Calculated results with some random noise added

HfO2 [Pca21], complex of an Al_Hf substitution and Al replacing a Hf atom | approximate HSE06 (remark: the host may rearrange around Al_Hf–Al_Hf(0)) | ε(0/-2) − E_V: 1.9 eV
Hf0.5Zr0.5O2 in hafnia's polar orthorhombic form, with Hf and Zr in alternate (001) planes, nearest-neighbour pair of one N atom in place of a host O atom and Y on the Hf sublattice | approximate HSE06 (remark: the host may rearrange around N_O–Y_Hf(+6); N_O–Y_Hf(+6) may not be converged; the host may rearrange around N_O–Y_Hf(+4); N_O–Y_Hf(+4) may not be converged) | +6/+4 thermodynamic level (from VBM): 0.44 eV
low quartz (SiO2), C in place of one O atom paired with an extra, interstitial Na atom | approximate HSE06 (remark: C_O–Na_i(+1) is lower with its parts further apart) | +1/0 level relative to the VBM: 3.44 eV
InGaZnO4 [P2/m], N at a site normally held by O next to Al occupying one Zn site, an ordered alloy | approximate HSE06 | +1/0 level relative to the VBM: 1.41 eV
sapphire (Al2O3), Ge on the Al site next to La at an Al site | approximate HSE06 | ε(+1/-1) − E_V: 5.48 eV
β-Ga2O3 [C2/m], In on the Ga sublattice and the Ca-on-Ga substitution on neighbouring sites | approximate HSE06 | (0/-1) level measured from the valence band maximum: 0.61 eV